- Ag2CdSiTeS3 (Cm): ML-r²SCAN+rVV10 and r²SCAN magnitude of dh 1.27 pC/N